# Properties predicted by machine learning (not calculations)

| compound | space group | case | functional | remark | result |
|---|---|---|---|---|---|
| OsAs2 (010) deposited on trigonal La2O3 (0001) | - | - | ML-r2SCAN+rVV10 | this method failed a lab check | interface separation energy 0.78 J m⁻² |
| SiHgClO2F7 | P-1 | - | ML-r2SCAN | - | mh* 12.5 m_0 |
| OsSn | P4/mmm | - | ML-r2SCAN | - | estimated band gap Eg 0.00 eV |
| In4S3 | P21/c | - | ML-r2SCAN+rVV10 | - | electron effective mass m* 0.30 m_0 |
| BaWSiN4 | P63 | - | ML-r2SCAN | without LO-TO splitting | top zone-centre optical mode 1124 cm-1 |
| CaMg2P2 | P3m1 | magnesium-site vacancy, in the growth that favours it most | ML-r2SCAN with HSE06 band edges | further charges may be stable | formation energy with the Fermi level at midgap 1.42 eV |
| OsGe2 | Cmce | - | ML-r2SCAN+rVV10 | - | estimated band gap Eg 0.21 eV |
| Hf0.9Y0.1O1.95 on top of Si | - | - | ML-r2SCAN with hybrid band edges | a learned potential made the glass; this method failed a lab check | conduction band offset (Hf0.9Y0.1O1.95 relative to Si) 1.55 eV |
| SnO2 | P42/mnm | hydrogen at an interstitial site | ML-r2SCAN with HSE06 band edges | further charges may be stable | (+/0) defect level above the top of the valence band 2.80 eV |
| Rb3TaO4 | Pnma | (001) surface | ML-r2SCAN+rVV10 | - | surface energy γ 0.38 J m⁻² |
| PbHfO3/Ba0.5Pb0.5TiO3 interface, strained to KTaO3 (001) | - | - | an ML model of a dielectric-dependent hybrid+SOC | this method failed a lab check | band offset VBM(PbHfO3) − VBM(Ba0.5Pb0.5TiO3) -0.06 eV |
| TiCaTeO6 | P312 | arsenic on the tellurium site | ML-r2SCAN with HSE06 band edges | further charges may be stable | (0/-) defect level above the top of the valence band 1.46 eV |
| Zn3P2O8 | P312 | - | ML-HSE06 | - | optical dielectric constant 2.68 |
| Na2Mn2MoWO7 | P-1 | - | ML-r2SCAN | without LO-TO splitting | top zone-centre optical mode 727 cm-1 |
| Rh (001) on top of andalusite-type Al2SiO5 (101) | - | - | ML-r2SCAN+rVV10 with HSE06 band edges | - | n-type Schottky barrier height 3.24 eV |
| C49-TiSi2 on β-Ga2O3(100) | - | - | ML-r2SCAN | - | specific interfacial energy -1.55 J m⁻² |